Values estimated by a neural network for real and hypothetical materials (not calculations)

ML-r2SCAN+rVV10 predicts that bilayer La2GeI2 (group 166) (remark: this method failed a lab check) has an interfacial work of separation of 0.197 J/m².